* NdBi2O4I [P4/mmm]: ML-r2SCAN (remark: without LO-TO splitting) top optical phonon 512 cm⁻¹
* Al₂O₃-TeO₂-TiO₂-HfO₂ glass (27 mol% TeO₂, 21.3 mol% TiO₂ and 9.9 mol% HfO₂, balance Al₂O₃): ML-r2SCAN with HSE06's shift (remark: a learned potential made the glass; this method failed a lab check) estimated Tauc gap 4.1 eV